Surrogate-model predictions

4H-silicon carbide, Ti_{Si}–In_{Si} center by surrogate HSE (remark: shallow levels aren't counted) => (0/-) defect level above the top of the valence band 0.33 eV
monoclinic hafnium oxide in P2_1/c, F_{i}–As_{O} center by ML-predicted HSE => pair binding energy (positive = bound) for (As_{O}-F_{i})[4+] formed from As_{O}[5+] + F_{i}[-] 2.61 eV
Si in Fd-3m, Hf migration by the vacancy mechanism, diamond-cubic, on Si's site, paired with a vacancy of Si, charge +2 by ML-r²SCAN => migration barrier 2.18 eV